Estimates, from a fitted model

# ML-estimated band gap [electronvolts]
NiAs1.8P0.2O4, 3.3
SmN(SbO4)2, 3.3
CsNdZnS0.6Te2.4, 1.9
EuTlSbSe4 (space group #142), 0.8
K3Ga3Sn7Se20, 2.0
Cs3B2Cl9, 6.2
Mg1.98Sn0.02Si, 0.79
Cu2Ta0.8Nb3.2O11, 1.9
Cs3In2Br9, 3.5
Eu2CsBr5, 3.2
CsPr3Te4O14, 3.5
Ca0.9Sr0.1H2O2, 6.4
Cs2LaTa9S4O33, 3.9
PbCuSeF, 1.6
NbAgSi1.92Ge0.08O7, 3.5
gallium(II) oxide, 3.4
Sn0.1Ca0.9Se, 3.0
Tm4Ti(SeO)4 (space group #12), 0.26
SiBiSbO6, 3.8
Al0.67Ga0.33N, 4.9
Mg2TiO3F2, 4.0
Nb0.95P0.05GaO4, 4.2
AlGa0.25Fe0.75In2N4, 1.7
Eu2CrSe2S6O (space group P-421m), 1.1
Sb2S5, 1.9
AsAuS4, 1.7
SrTi0.32Si0.68O3, 3.8
Zn2Si0.5Ti0.5O4, 3.8
InSi3H9O3, 4.9
Rb2Ge(AsS3)2, 2.2
TiIr0.9Ru0.1Sb, 1.7
Sb0.95As0.05F3, 5.1